Predictions of a model fitted to DFT (not first-principles results)

Hf₃Mn/amorphous SiO₂
functional: ML-r²SCAN
remark: a learned potential made the glass; this method failed a lab check
effective work function: 3.67 eV

ZnSnO3 (space group R-3)
functional: ML-r²SCAN
ε∞ (r2SCAN): 4.23

Pt(001)/HfN(110) (rock salt type)
functional: ML-r²SCAN+rVV10
remark: this method failed a lab check
work of interfacial separation per unit area: 4.72 J/m²

InGeSiP (space group Pmm2), In vacancy
functional: ML-HSE06
remark: further charges may be stable
acceptor ionization energy (−1/0): 0.32 eV

crystalline HfV/amorphous HfSiO₄
functional: ML-r²SCAN
remark: a learned potential made the glass; this method failed a lab check
effective work function: 3.90 eV

lithium indium sulfide (LiInS₂) (space group #33), interstitial Zn
functional: an ML model of the study of a defect (r²SCAN, against HSE06's band edges)
remark: further charges may be stable
E_f(defect) at EF = (EV + EC)/2 for the most favorable chemical potentials: 1.11 eV

HfMn₄In (space group #216)
functional: ML-r²SCAN, quasi-harmonic to first order
r2SCAN-calculated average linear thermal expansivity at T = 300 K: 14.6 ppm/K

Ru in the Al matrix (T = 900 K)
functional: ML-r²SCAN
segregation free energy at grain boundaries (ΔF_seg): -0.47 eV

Al(111) on N-ended Ta2N(11−21) (ε-Fe2N structure)
functional: ML-r²SCAN+rVV10
remark: this method failed a lab check
work of interfacial separation per unit area: 2.20 J/m²

Si₂Se (space group #63), interstitial H
functional: an ML model of the study of a defect (r²SCAN+rVV10, against HSE06's band edges)
remark: further charges may be stable
E_f(defect) at EF = (EV + EC)/2 for the most favorable chemical potentials: 1.66 eV

ML SnS on a TiN(110) electrode
functional: ML-r²SCAN+rVV10
Wad (unrelaxed): 3.32 J/m²

NiSb₁₈Bi₉ (space group #10)
functional: ML-r²SCAN+rVV10
B0: 40.2 GPa

CuPd(110)/BP(110) (zinc blende type)
functional: ML-r²SCAN+rVV10
remark: this method failed a lab check
work of interfacial separation per unit area: 2.72 J/m²

Na₃In₇ (space group #65)
functional: ML-r²SCAN
shear modulus μ: 10.7 GPa

Re(0001)/Al-terminated V₂AlC(0001) (211 MAX type)
functional: ML-r²SCAN+rVV10
remark: this method failed a lab check
work of interfacial separation per unit area: 4.51 J/m²

Eu3Ru (space group Pnma)
functional: ML-r²SCAN
heat of formation: -0.04 eV per atom

C₁₆H₁₁OCl (space group #1)
functional: ML-r²SCAN, quasi-harmonic to first order
r2SCAN-calculated average linear thermal expansivity at T = 300 K: 21.8 ppm/K

junction between In₀.₇₅Ga₀.₂₅As₀.₄₃₇₅P₀.₅₆₂₅ and Ga₀.₆₂₅Al₀.₃₇₅P, coherently strained to (001)-oriented InP
functional: ML-HSE06+SOC
remark: this method failed a lab check
conduction band offset Ec(second layer) − Ec(first layer): 0.23 eV

chromium monoxide (CrO) (space group #166), (0001) face
functional: ML-r²SCAN
IP: 4.82 eV

Ba₂AgAu₄Si₃ (space group #115), (2 1 0) face
functional: ML-r²SCAN+rVV10
work function φ: 3.44 eV

Pt3Cu3Au (space group R-3)
functional: ML-r²SCAN
heat of formation: -0.07 eV per atom

Rb₂Mg₂Te₃ (space group #62)
functional: an ML model of an optimally tuned hybrid with spin-orbit coupling
estimated bandgap: 3.64 eV

LaAgW2O8 (space group C222), (010) surface
functional: ML-r²SCAN
IP: 6.42 eV

KTaAs₂ (space group #166)
functional: ML-r²SCAN
B0: 58 GPa

tetragonal CdGeAs₂(100)/cubic MgO(100) heterostructure
functional: ML-r²SCAN+rVV10 with HSE06 band edges
valence band offset Ev(film) − Ev(substrate): 2.70 eV

VPdGe (space group #129)
functional: ML-r²SCAN
estimated bandgap: 0.00 eV

amorphous SiO₂/HfO₂ gate stack with 75% Zr–25% Sc oxide dipole layer
functional: ML-r²SCAN
remark: a learned potential made the glass; this method failed a lab check; the HfO2 is largely crystalline
Vth shift: -0.087 V

a-Al₀.₆₆Y₀.₃₄O₁.₀₃₆N₀.₃₀₉
functional: an ML model of a learned potential
density ρ: 3.86 g/cc

Ru₂Si (space group #62), (0 1 2) face
functional: ML-r²SCAN
work function φ: 4.79 eV

amorphous Fe54B30Zr16
functional: ML-r²SCAN
remark: a learned potential made the glass
formation energy per atom: -0.11 eV per atom

Hf₅NiSn₃ (space group #139)
functional: ML-r²SCAN
heat of formation: -0.43 eV per atom

Hf₃IrPd₂Si₃ (space group #189)
functional: ML-r²SCAN
estimated bandgap: 0.00 eV